At the ML-DFT (r2SCAN) level, As1 Lu3 O9 Te1 (space group P$\bar{4}$m2) (T = 300 K) shows an isotopically pure lattice thermal conductivity of 2.67 W/m-K.
According to ML-DFT (r2SCAN), Ca2 F2 Se2 Zn1 (space group P$\bar{4}$m2) (T = 300 K) has an isotopically pure lattice thermal conductivity of 3.6 W/m-K.
At the ML-DFT (r2SCAN) level, Ca3AsP2 (space group P-62m) (temperature: 300) shows an isotopically pure average lattice thermal conductivity at 300 K (r2SCAN, BTE) of 5.3 W/m-K.
At the ML-r2SCAN+U level, Cs1 O6 Os1 U1 (space group Imma) (T = 300 K) shows an isotopically pure lattice thermal conductivity of 3.4 W/m-K.